Surrogate-model predictions

formula  theory  remark  result
Li₃TaO₄(001) (C2/c) on a LaOF(100) (P4/nmm) substrate  ML-estimated r2SCAN+rVV10  -  interface separation energy 1.43 J/m²
Cu₃Sn(100) (Pmmn) on a PbTe(111) (Fm3̄m) substrate  ML-estimated r2SCAN+rVV10  this method failed a lab check: work of separation  interface separation energy 0.65 J/m²
VIr₃(100) (Pm3̄m) on a ThN(100) (Fm3̄m) substrate  ML-estimated r2SCAN+rVV10  -  interface separation energy 3.76 J/m²
Pm-3m CuAu3(100) on Cmcm ZrSi2(010)  ML-estimated r2SCAN+rVV10  -  interface separation energy 3.15 J/m²
P63/mmc Ti(10-11) on P6/mmm SrPd5(10-10)  ML-estimated r2SCAN+rVV10  -  interface separation energy 5.13 J/m²
Fm-3m Au(110) on P63/mcm Zr5Si3(10-11)  ML-estimated r2SCAN+rVV10  -  interface separation energy 3.55 J/m²
Rb₂PtS₂(011) (Immm) on a BN(110) (F4̄3m) substrate  ML-estimated r2SCAN+rVV10  -  interface separation energy 0.49 J/m²
ThRh₃(110) (Pm3̄m) on a Cd(101̄1) (P6₃/mmc) substrate  ML-estimated r2SCAN+rVV10  -  interface separation energy 3.17 J/m²
P42/mcm AgTaF6(001) on P21 HfZrO4(001) [ferroelectric hafnia (100)]  ML-estimated r2SCAN+rVV10  -  interface separation energy 0.98 J/m²
I-42d AgGaS2(101) on Pnma Sb2S3(100)  ML-estimated r2SCAN+rVV10  -  interface separation energy 0.27 J/m²
Fd-3m ZnCr2O4(100) on I4/m Ba2CaWO6(110)  ML-estimated r2SCAN+rVV10  -  interface separation energy 2.18 J/m²
Ag₂ZnSnS₄(001) (I4̄2m) on a LiF(100) (Fm3̄m) substrate  ML-estimated r2SCAN+rVV10  -  interface separation energy 0.28 J/m²
ScGe(001) (Cmcm) on a PdCoO₂(0001) (R3̄m) substrate  ML-estimated r2SCAN+rVV10  -  interface separation energy 4.37 J/m²
FeB(210) (Pnma) on a KMgF₃(100) (Pm3̄m) substrate  ML-estimated r2SCAN+rVV10  this method failed a lab check: work of separation  interface separation energy 0.65 J/m²
P-3m1 Ag2F(01-11) on Pmc21 InGaN2(010) [wurtzite (10-10)]  ML-estimated r2SCAN+rVV10  this method failed a lab check: work of separation  interface separation energy 1.54 J/m²
Pnma Ca2GeO4(100) on P-3m1 Pr2O2S(0001)  ML-estimated r2SCAN+rVV10  -  interface separation energy 0.93 J/m²
Na(110) on top of LaGaO₃(100)  ML-estimated r2SCAN+rVV10  this method failed a lab check: a work of adhesion's change between two substrates  work of interfacial separation per unit area 0.92 J/m²
Nb(110) on top of ScPO₄(100)  ML-estimated r2SCAN+rVV10  this method failed a lab check: a work of adhesion's change between two substrates  work of interfacial separation per unit area 1.16 J/m²
Ta₃B₂(100) (P4/mbm) on a FeAs₂(010) (Pnnm) substrate  ML-estimated r2SCAN+rVV10  this method failed a lab check: work of separation  interface separation energy 2.69 J/m²
Ir(111) (Fm3̄m) on a MgAu(110) (Pm3̄m) substrate  ML-estimated r2SCAN+rVV10  -  interface separation energy 3.27 J/m²
Ti₂C(110) (Fd3̄m) on a Sc₂Te₃(001) (Fddd) substrate  ML-estimated r2SCAN+rVV10  this method failed a lab check: work of separation  interface separation energy 2.29 J/m²
Nb₃Ge(100) (Pm3̄n) on a Nb₃Sn(110) (Pm3̄n) substrate  ML-estimated r2SCAN+rVV10  -  interface separation energy 4.78 J/m²
F-43m InP(110) on Pmmn CrSBr(001)  ML-estimated r2SCAN+rVV10  -  interface separation energy 0.19 J/m²
Na(110) on top of MgCO₃(101̄4)  ML-estimated r2SCAN+rVV10  this method failed a lab check: a work of adhesion's change between two substrates  work of interfacial separation per unit area 0.52 J/m²